Estimates, from a fitted model

For each compound: ML-estimated thermal conductivity [W/(m K)]; ML-estimated formation energy [eV/atom]; ML-estimated Debye temperature [K]; ML-estimated Young modulus [GPa]
Ba<sub>0.7</sub>Sr<sub>0.3</sub>F<sub>2</sub> is 3.11 -4.19 300 70
HoMgBi is 3.96 -0.65 220 79
TmPtSb is 3.01 -1.27 260 149
Ba<sub>0.95</sub>Pb<sub>0.05</sub>Ag<sub>2</sub>GeS<sub>4</sub> is 0.54 -0.89 210 45.0
CuCo<sub>0.6</sub>Sn<sub>1.4</sub>S<sub>4</sub> (Fd-3m, No. 227) is 1.04 -0.53 290 84
BaGa2SiO6 is 2.67 -2.81 460 147
ZrOsSb is 9.9 -0.59 270 187
KAg<sub>9</sub>S<sub>5</sub> is 0.290 -0.26 170 36.5
LiGdSe<sub>2</sub> is 1.81 -1.88 240 61
MnBiSCl2 is 0.89 -0.98 190 42.6
LiCrSe<sub>2</sub> is 1.75 -1.02 290 79
BaSnGa<sub>2</sub>S<sub>6</sub> is 0.91 -1.16 250 52
LiZr<sub>3</sub>Br<sub>13</sub> is 0.68 -1.65 140 19.0
Sn<sub>0.94</sub>Ge<sub>0.06</sub>O<sub>2</sub> is 46.2 -1.97 550 262
BaPr<sub>2</sub>Se<sub>4</sub> is 1.05 -2.25 220 71
BaCr<sub>2</sub>GeS<sub>6</sub> is 1.12 -1.13 290 68
Hf<sub>3</sub>O<sub>4</sub> is 7.5 -3.21 420 254
Zn<sub>0.9842</sub>Mg<sub>0.0158</sub>Se is 10.1 -0.87 270 73
TiRuAs is 5.6 -0.77 340 215
BaGeS2 is 1.28 -1.39 220 46.1
Al<sub>5</sub>AgO<sub>8</sub> is 5.5 -3.09 600 176
FeF<sub>0.3</sub>I<sub>2.7</sub> is 0.93 -0.47 130 22.3
AgGa<sub>5</sub>S<sub>8</sub> is 1.92 -0.85 290 61
Lu<sub>2</sub>CCl<sub>1.2</sub>F<sub>0.8</sub> is 3.62 -2.15 270 89
MnAsO<sub>3</sub> is 3.07 -1.75 380 90
LiY0.6Lu0.4F4 is 4.26 -4.05 390 94
Ho5O7 is 9.9 -3.92 380 177
InSiS<sub>3</sub> is 1.61 -0.77 250 48.2
NbSnSb is 7.2 -0.32 300 153
AgSbO<sub>2</sub> is 1.34 -0.99 210 45.3
Cs<sub>3</sub>Bi<sub>2</sub>Br<sub>6</sub>Cl<sub>3</sub> is 0.220 -1.45 130 18.5
Sm<sub>2</sub>PtO<sub>5</sub> is 2.90 -2.68 350 164